Se0.73Sb0.13Ga0.08S0.06 glass / ML-r²SCAN+rVV10 (remark: a learned potential made the glass) / ΔE_form: -0.1 eV atom⁻¹
Pnnm RuAs2(001) on Pa-3 PtP2(100) / ML-r²SCAN+rVV10 (remark: this method failed a lab check) / work of separation: 2.6 J/m²
Co2 Fe1 Si2 Zr1 [P-3m1, No. 164], Zr–Co antisite pair, charge: 0 / ML-r2SCAN / formation energy of a pair of neighbouring anti-site defects: 3.0 eV
As4 B1 Ba3 [Cmmm, No. 65] / ML-PBEsol / modulus of rigidity (G): 18 GPa
Au2 Mg1 O4(001) [I41/amd, No. 141] / ML-r²SCAN+U+rVV10 / IP: 6.7 eV
Co1 K2 O6 Se2(001) [C2/m, No. 12], from the bulk band edges / ML-HSE06 / IP: 4.7 eV
S4 Sc6 Ta1 [P63/mmc, No. 194] / ML-r²SCAN+rVV10 / bulk elastic modulus: 101 GPa
Bi1 Br5 Rb2 [I4mm, No. 107], neutral bromine vacancy, Br-rich regime / ML-r²SCAN+rVV10 / defect formation energy: 2.1 eV
Ge1 Y2(100) [Pnma, No. 62] / ML-r²SCAN+rVV10 / workfunction: 3.0 eV
P-31c Ti3O (0001)/Pnma calcium stannate (100) interface, lattice match 2 / ML-r²SCAN+rVV10 (remark: this method failed a lab check) / work of separation: 4.7 J/m²
cadmium telluride (001) contacted by yttrium dicarbide / ML-r2SCAN / areal energy density of the interface: -0.5 J/m²
Ba4 Ca1 O15 Sn5(100) [P4/mmm, No. 123] / ML-r2SCAN / specific surface energy: 1.2 J/m²
lead (110)/monolayer WSi2N4 / ML-r²SCAN+rVV10 / unrelaxed separation energy per unit area: 0.3 J/m²
Cu1 F5 Rb1 [P4/mmm, No. 123], copper-site platinum / ML-DD-RSH-CAM (remark: further charges may be stable) / (0/-) thermodynamic transition level above the valence band edge: 4.1 eV
SiIr3Co2 [Fmm2] / ML-r2SCAN / plasma energy: 3.4 eV
AlCrO3 [Pnma] / ML-r²SCAN+U (remark: without LO-TO splitting) / highest optical phonon frequency at Γ: 782 cm-1